Estimated by a model fitted to DFT

According to ML-estimated r²SCAN+rVV10, the orthorhombic KAuO₂(001)/cubic AlP(110) interface has an ideal work of separation (W_sep) of 0.26 J/m2.